formula; space group; method; remark; result
amorphous Cu67Zr22S11 oxide; -; ML-r²SCAN; a learned potential made the glass; ε(0) 14.4
Zn3AuMn; Cmcm, orthorhombic; ML-r²SCAN; -; unscreened plasma frequency 4.50 eV